Neural-network predictions for materials that may not exist (not first-principles results)

YHfCu2Sn3Ru in C2, #5, neutral Sn vacancy, Sn-rich by ML-r2SCAN → formation energy 2.32 eV
SrC2O4·2H2O in P21/c, neutral H vacancy, H-rich by ML-r2SCAN+rVV10 → formation energy 2.84 eV
Ga5CuSe4 in I4/mmm, #139, neutral Se vacancy, Se-rich by ML-r2SCAN+rVV10 → formation energy 2.04 eV
Ba2NiWO6 (barium nickel tungstate) in I4/m, #87, neutral O vacancy, O-rich by ML-r2SCAN → formation energy 5.66 eV
Na4Zn2Ge3O10 in C2/c, neutral O vacancy, O-rich by ML-r2SCAN+U → formation energy 3.44 eV
V2Te2Se11 in P2_1/c, #14, neutral Se vacancy, Se-rich by ML-r2SCAN → formation energy 0.55 eV
KPt2In5 in Immm, #71, neutral Pt vacancy, Pt-rich by ML-r2SCAN → formation energy 1.72 eV
BaW4N5 in P4/mmm, #123, neutral N vacancy, N-rich by ML-r2SCAN+rVV10 → formation energy 1.94 eV
Zr2InTe4 in Cmcm, #63, neutral Te vacancy, Te-rich by ML-r2SCAN+rVV10 → formation energy 2.82 eV
BaZn2Si2O7 in Cmcm, neutral Si vacancy, Si-rich by ML-r2SCAN → formation energy 12.64 eV
CuRhTeO6 in P-31c, #163, neutral O vacancy, O-rich by ML-r2SCAN → formation energy 1.98 eV
Ba7Ta2Zn2N6 in P6_3/mmc, #194, neutral N vacancy, N-rich by ML-r2SCAN → formation energy 3.48 eV
Sr2MgRhO6 in P-1, #2, neutral O vacancy, O-rich by ML-r2SCAN → formation energy 1.78 eV
Ca2Zr3O8 in C2/m, #12, neutral O vacancy, O-rich by ML-HSE06 → formation energy 6.75 eV
Mg4TiCO8 in Fd-3m, #227, neutral O vacancy, O-rich by ML-r2SCAN → formation energy 5.12 eV
Mg3Pt in P6_3/mmc, #194, neutral Mg vacancy, Mg-rich by ML-r2SCAN → formation energy 1.11 eV